Approximate values: calculated results with some random noise added.

The grain boundary segregation energy for the lowest-energy site for S in Pd at 700 K, according to approximate r2SCAN, is -1.5 eV.
If approximate HSE06 is used for the Na-N pair (Na(Mg)–N(O)) in B1 magnesium oxide, the resulting metastable E_c − ε(2+/+) is 5.9 eV.
The approximate HSE06 functional places the site energy w.r.t. the main interface site (substitutional, bulk-like Ge) for substitutional B on Ge or Si sites at the Ge/Si(111) interface (1.95×10¹⁴ per cm²) at about -0.12 eV.
Method: approximate r2SCAN; property: site energy w.r.t. the main interface site (substitutional, bulk-like Si); structure: substitutional B on Ge or Si sites at the Ge/Si(001) interface (1.69×10¹⁴ per cm²); value: 0.40 eV.
For substitutional Zn on the Al or In site at the In0.5Al0.5As/InP(001) heterointerface (0.72×10¹⁴ per cm²), the E(solute at interface) − E(solute in bulk InP) at the approximate r2SCAN level of theory is -0.06 eV.
In the approximate r2SCAN description of C replacing Ge or Si at the interface between Si0.75Ge0.25 and the Si(110) substrate (1.19×10¹⁴ per cm²) (remark: the alloy is an ordered stand-in), the dopant energy on the Si lattice site in the third Si atomic layer from the interface, relative to the primary interface site is -0.01 eV.
According to approximate HSE06, the pair binding energy (> 0 is attractive) for neutral defects for F on O's site next to Ge on In's site in bixbyite In2O3 (Ia-3) equals about -0.10 eV.
This section concerns F on C's site next to a vacancy of Si in 4H-SiC (P63mc) (remark: v_Si can rearrange into a lower defect), whose pair binding energy (> 0 is attractive) for neutral defects in approximate HSE06 is about 5.6 eV.
As for a Hf2Pd/β-Ga2O3(010) Schottky contact (remark: this method failed its lab check), the n-SBH with approximate r2SCAN with HSE06 band edges comes out at about -0.2 eV.
Density functional theory with approximate HSE06 puts the E_c − ε(2-/4-) for the Ge-Ge pair (Ge(Si)–Ge(Si)) in β-silicon nitride (remark: Ge_Si–Ge_Si(-4) has rearranged away from the named sites; Ge_Si–Ge_Si(-4) may not be converged; some electrons of Ge_Si–Ge_Si(-4) may be the host's own) at 0.21 eV.
Density functional theory with approximate r2SCAN+rVV10 with HSE06 band edges puts the conduction band offset ΔE_c (positive if lower in phosphorene) for PtTeSe/phosphorene bilayer at about -0.7 eV.
Within the approximate HSE06 approximation, the ε(-/2-) − E_v for the N-Mg pair (N(O)–Mg(Ga)) in monoclinic gallium oxide takes the value 2.70 eV.
